## Al3In (Pm-3m)
ML-r2SCAN meta-GGA results
elastic shear modulus: 19 GPa

## La6YAl (P4/mmm)
ML-r2SCAN meta-GGA results
elastic shear modulus: 19 GPa

## Sr12Mg4Ag4SnPt9 (I-4m2)
ML-r2SCAN meta-GGA results
elastic shear modulus: 23 GPa

## CaNpSc6Pd2O17 (P-1)
ML-r2SCAN meta-GGA results
elastic shear modulus: 70 GPa

## Ac2PdSiO6 (P2_1/c)
ML-r2SCAN meta-GGA results
elastic shear modulus: 56 GPa

## V3O2H5 (Immm)
ML-r²SCAN+U results
elastic shear modulus: 62 GPa

## LaMgRh4 (F-43m)
ML-r2SCAN meta-GGA results
elastic shear modulus: 49 GPa

## ZrTiCu (I4mm)
ML-r2SCAN meta-GGA results
elastic shear modulus: 51 GPa

## TiGeSb4O14 (P1)
ML-r²SCAN+rVV10 results
elastic shear modulus: 107 GPa

## YRu2SiC (Cmcm)
ML-r2SCAN meta-GGA results
elastic shear modulus: 81 GPa

## Zn3Cu6Si3Ge10Te24 (P-1)
ML-r²SCAN+rVV10 results
elastic shear modulus: 20 GPa

## BeCdIn2Te5 (Pca2_1)
ML-r²SCAN+rVV10 results
elastic shear modulus: 17 GPa

## Ta2WMo2O14 (P-1)
ML-r2SCAN meta-GGA results
elastic shear modulus: 47 GPa

## Ni3In2Bi5 (P-31m)
ML-r²SCAN+rVV10 results
elastic shear modulus: 22 GPa

## GaCo8Rh3 (Pmmm)
ML-r2SCAN meta-GGA results
elastic shear modulus: 83 GPa

## Rb3TlTe2 (Ibam)
ML-r2SCAN meta-GGA results
elastic shear modulus: 4.6 GPa